* OsRu2S3O3 in P-3m1: ML-r2SCAN vt 3.3 km/s
* SrMgV4Rh2O12 in #8: ML-r2SCAN+U vt 3.8 km/s
* Sc2ZnAl in #11: ML-r2SCAN vt 3.5 km/s
* SrAgSc2Sn in Imm2: ML-r2SCAN vt 2.3 km/s